Rough figures, taken from calculations and perturbed at random

compound	symmetry	case	method	remark	result
diamond cubic Si	Fd-3m	nearest-neighbour pair of the Si vacancy and S occupying one Si site	approximate HSE06	-	complex binding energy with E_F at the valence band's top 1.79 eV
α-quartz SiO2	-	P_Si-F_i complex	approximate HSE06	the host may rearrange around P_Si–F_i(-2); F_i can rearrange into a lower defect	association energy for P_Si(-1) + F_i(-1) → P_Si–F_i(-2) 0.11 eV
wurtzite AlN	-	nearest-neighbor pair of Hf in place of one Al atom and substitutional B on the Al sublattice	approximate HSE06	-	charge-conserving binding energy for B_Al(0) + Hf_Al(+1) → B_Al–Hf_Al(+1) 0.51 eV
wurtzite GaN	P63mc	Li on the Ga sublattice and a single Zn atom replacing Ga on neighbouring sites	approximate HSE06	the host may rearrange around Li_Ga–Zn_Ga(0)	energy released by the reaction Li_Ga(0) + Zn_Ga(0) → Li_Ga–Zn_Ga(0) 0.41 eV
anatase TiO2	I41/amd	Al on the Ti site paired with an Y_Ti substitution	approximate HSE06	-	pair binding energy for a Fermi level at the conduction band's bottom -0.1 eV
monoclinic HfO2	-	N_O substitution beside substitutional indium on the hafnium sublattice	approximate HSE06	-	binding energy (positive if they attract) (Fermi level at the conduction band's bottom) 0.03 eV
Ti	P63/mmc	vacancy-mediated Au_Ti (V_Ti partner), hcp	approximate r2SCAN	-	migration barrier (within the (0 0 1) plane) 0.94 eV
diamond-cubic Ge	Fd-3m	complex of B at a Ge site and substitutional S on the Ge sublattice	approximate HSE06	-	energy of the +1/0 transition below the conduction band bottom 0.36 eV
monoclinic ZrO2	-	Ge occupying one Zr site in the first coordination shell of O at an interstitial site	approximate HSE06	-	thermodynamic +1/0 level above the valence band 1.17 eV
SnO	-	+2 state of mobile interstitial Ta, tetragonal, unpaired electrons: 1	approximate r2SCAN	r2SCAN's barrier changed by +0.33 eV from the smaller supercell to the larger, so it may not be converged in the cell's size; In r2SCAN a form with the displaced host atom further from the guest, or the host further rearranged, lies up to 0.5 eV below the lowest compact form	migration barrier (within the (0 0 1) plane) 2.04 eV
bulk 2H-MoS2	-	one H atom in an interstitial position directly beside a vacancy left by a missing Mo atom	approximate HSE06	-	E_B (neutral) 2.82 eV
diamond (C)	-	As on C's site next to S on C's site	approximate HSE06	As_C–S_C(0) has rearranged away from the named sites; the host may rearrange around As_C–S_C(0); As_C–S_C(-1) has rearranged away from the named sites; the host may rearrange around As_C–S_C(-1)	ε(0/-1) − E_V 3.22 eV
theta-Al2O3	-	Hf on the Al site next to Si replacing an Al atom	approximate HSE06	-	reaction energy gain for Hf_Al(-1) + Si_Al(-1) → Hf_Al–Si_Al(-2) 1.19 eV
β-Ga2O3	-	one Zr atom in place of a host Ga atom adjacent to F substituting for O	approximate HSE06	-	complex binding energy with E_F at the conduction band's bottom -0.67 eV
hexagonal La2O3	-	single Al atom replacing La directly beside the Ge_La substitutional defect	approximate HSE06	-	+1/-1 level relative to the VBM 3.07 eV
bixbyite In2O3	-	Al on In's site next to Mo on In's site	approximate HSE06	-	binding energy in the neutral charge state 0.2 eV